Surrogate-model predictions

hexagonal BN, Zr_B-B_i complex
functional: ML-HSE06
binding energy evaluated at the conduction band's bottom: 2.07 eV

fluorite CaF2, O occupying one F site next to the Ni interstitial
functional: ML-HSE06
fixed-charge binding energy for O_F(0) + Ni_i(+2) → O_F–Ni_i(+2): 0.78 eV

wurtzite ZnO, Cu_Zn-C_i pair
functional: ML-HSE06
remark: shallow levels aren't counted
ε(0/-1) − E_V: 2.36 eV

tetragonal SrTiO3 [I4/mcm], substitutional P on the Sr site as a nearest neighbour of one Si atom in place of a host Sr atom
functional: ML-HSE06
defect-pair binding energy for P_Sr(+1) + Si_Sr(0) → P_Sr–Si_Sr(+1): 0.75 eV

hexagonal La2O3, Re atom occupying a La site next to an extra, interstitial Na atom
functional: ML-HSE06
remark: shallow levels aren't counted
depth of the -2/-3 level below the CBM: 0.35 eV

monoclinic HfO2 [P21/c], extra Co atom between lattice sites and a single Na interstitial side by side
functional: ML-estimated HSE06
binding energy of the 0 complex: 0.53 eV

ZnTe [F-43m], P_Te substitutional defect as a nearest neighbour of substitutional W on the Zn site
functional: estimated HSE06
remark: shallow levels aren't counted
(+1/0) level measured from the valence band maximum: 0.93 eV

3C-SiC, nearest-neighbor pair of a missing carbon atom and a Ge_Si substitution
functional: estimated HSE06
remark: shallow levels aren't counted
location of ε(+2/+1) above the valence band edge: 1.7 eV

zinc-blende InP [F-43m], complex of a single Ba atom replacing In and one As atom in place of a host In atom at nearest-neighbour separation
functional: ML-HSE06
neutral complex dissociation energy: 1.37 eV

wurtzite GaN, sulfur at a nitrogen site next to an extra, interstitial beryllium atom
functional: surrogate HSE06
binding energy for all-neutral constituents: -0.38 eV

InGaZnO4 [P2/m], Fe on the Zn sublattice in the first coordination shell of Mn at an interstitial site, an ordered alloy
functional: ML-HSE06
binding energy (positive if they attract) (Fe_Zn(+1) + Mn_i(+3) → Fe_Zn–Mn_i(+4)): -1.06 eV

zinc-blende GaP, Ni substituting for Ga next to Se replacing a P atom
functional: estimated HSE06
binding energy (positive if they attract) (Fermi level at mid-gap): 0.58 eV

wurtzite AlN [P63mc], Ta on the Al site paired with a V_N vacancy
functional: surrogate HSE06
complex binding energy, Ta_Al(+2) + v_N(+1) → Ta_Al–v_N(+3): -0.92 eV

InGaAs2 [P-4m2], Co atom at an interstitial site [+2], ordered zinc-blende
functional: ML-predicted r2SCAN
diffusion barrier: 0.44 eV

zinc-blende GaAs, Te_As-Cu_i pair
functional: ML-estimated HSE06
binding energy (positive if they attract) (between neutral defects): 0.54 eV

m-ZrO2, In_Zr-H_i complex
functional: surrogate HSE06
association energy for In_Zr(-1) + H_i(-1) → In_Zr–H_i(-2): -0.08 eV

bulk 2H-WS2, 1NN complex of N on the S sublattice with a single Na atom replacing W
functional: ML-estimated HSE06
energy released by the reaction N_S(0) + Na_W(-1) + h⁺ → N_S–Na_W(0): 0.9 eV

beta-Si3N4, complex of the Ge-on-Si substitution and a single Fe interstitial at nearest-neighbour separation
functional: estimated HSE06
binding energy (positive if they attract) (Ge_Si(-2) + Fe_i(0) → Ge_Si–Fe_i(-2)): 0.79 eV

α-Al2O3, Te_O-C_i pair
functional: ML-estimated HSE06
complex binding energy with E_F at the valence band's top: -2.64 eV

α-quartz SiO2 [P3221], Sn_Si-Be_i complex
functional: ML-predicted HSE06
binding energy with the Fermi level at mid-gap: 0.9 eV

c-Si, cobalt atom at an interstitial site paired with a chromium interstitial
functional: estimated HSE06
remark: shallow levels aren't counted
ε(+2/+1) − E_V: 0.43 eV

rhombohedral LaAlO3, Ag on the Al site paired with C on the Al site
functional: surrogate HSE06
remark: shallow levels aren't counted
E(+2/+1) − E_VBM: 0.38 eV

Cu2O [Pn-3m], mobile interstitial Sb in the -1 charge state, cuprite
functional: ML-HSE06
migration barrier: 0.57 eV

litharge-type SnO, nearest-neighbor pair of titanium in place of one tin atom and carbon substituting for oxygen
functional: ML-predicted HSE06
remark: shallow levels aren't counted
location of ε(+4/0) above the valence band edge: 0.25 eV

bixbyite In2O3, C_O-Ca_In pair
functional: ML-predicted HSE06
binding energy (positive if they attract) (C_O(+6) + Ca_In(-1) → C_O–Ca_In(+5)): 3.18 eV

Si2N2O [Cmc21], complex of an extra, interstitial iron atom and interstitial sodium
functional: ML-estimated HSE06
binding energy (positive if they attract) (Fe_i(+1) + Na_i(+1) → Fe_i–Na_i(+2)): -0.62 eV

ZnS [F-43m], interstitial Pt with charge +1, zinc-blende
functional: surrogate r2SCAN
long-range migration barrier: 0.47 eV

zinc-blende BAs, S on As's site next to Ta on B's site
functional: ML-HSE06
neutral-state association energy: 1.24 eV

Hf0.5Zr0.5O2 in hafnia's polar orthorhombic form, with Hf and Zr in alternate (001) planes, Li substituting for Zr paired with Na substituting for Zr at nearest-neighbour distance
functional: estimated HSE06
remark: shallow levels aren't counted
location of ε(-1/-2) above the valence band edge: 1.27 eV

hafnon, HfSiO4, W_int carrying total charge +3
functional: ML-estimated HSE06
hopping barrier for long-range diffusion: 1.14 eV

cubic diamond (C), Ga_C-Mg_C pair
functional: surrogate HSE06
remark: shallow levels aren't counted
transition level above valence band (+2/+1): 0.25 eV

MgO [Fm-3m], nearest-neighbour pair of Zr on the Mg sublattice and substitutional In on the Mg site
functional: surrogate HSE06
remark: shallow levels aren't counted
energy of the +2/+1 transition above the valence band top: 4.96 eV